Rough figures, taken from calculations and perturbed at random

wurtzite AlN, Zr-on-Al substitution next to the C-on-N substitution by approximate HSE06 → ε(+3/+1) above the valence band maximum -0.34 eV
diamond (C), beryllium atom occupying a carbon site next to a vacant carbon site by approximate HSE06 → energy of the -1/-2 transition above the valence band top 2.45 eV
β-Ga2O3, substitutional Be on the Ga site and an empty O lattice site on neighbouring sites by approximate HSE06 → thermodynamic charge transition level (+1/-1) from the valence band 3.79 eV
low quartz (SiO2), nearest-neighbor pair of a S_O substitution and a N atom occupying an O site by approximate HSE06 (remark: the host may rearrange around N_O–S_O(+2)) → thermodynamic charge transition level (+2/+1) from the valence band 1.19 eV
wurtzite GaN, 1NN complex of Sn at a site normally held by Ga with one Mn atom in place of a host Ga atom by approximate HSE06 → (+1/0) level measured from the valence band maximum 1.19 eV
monoclinic HfO2 (P21/c), substitutional carbon on the oxygen sublattice paired with zirconium at a hafnium site by approximate HSE06 → +3/+1 charge-state transition energy above the VBM 2.92 eV
α-Al2O3, C on Al's site next to Mg on Al's site by approximate HSE06 → transition level above valence band (+1/0) 0.5 eV
diamond cubic Si (Fd-3m), substitutional Sb on the Si site immediately neighbouring Pt at a site normally held by Si by approximate HSE06 (remark: at or just beyond a band edge in HSE06) → transition level for +2/+1 relative to the VBM 0.17 eV